# Machine-learning estimates for possibly hypothetical materials

[ML-r2SCAN+rVV10 with HSE06 band edges] orthorhombic perovskite-structured LaGaO3(120)–Ti(0001) interface: electron injection barrier = 1.59 eV
[ML-DFT-r2SCAN] Zr4C2NS (P-6m2): predicted energy band gap = 0.00 eV
[ML-r2SCAN+rVV10] Ge6IrPt2PbO20 (C2/m): effective mass of holes = 3.4 m₀
[ML-DFT-r2SCAN] Ti3Mn2FeAs3 (Imm2): E_form = -0.66 eV per atom
[ML-HSE06 on a learned potential's paths] Sn2Sr5As6 (Pbam), Sr diffusion via vacancies, ion charge: 2, path: the easiest: migration barrier = 0.64 eV
[ML-r2SCAN with hybrid band edges] amorphous Er0.5Si0.5O1.27N0.32 gate dielectric on GaN (remark: a learned potential made the glass; this method failed a lab check; 4f levels left out): Ec(Er0.5Si0.5O1.27N0.32) - Ec(GaN) = 2.38 eV
[ML-r2SCAN with HSE06's shift] amorphous Ge38Sb11Te51 (remark: a learned potential made the glass; this method failed a lab check): predicted Tauc gap energy ET = 0.42 eV
[ML-DFT-r2SCAN] Mo (Im-3m), dilute Nb solute: solution energy referenced to the solute's elemental chemical potential = -0.48 eV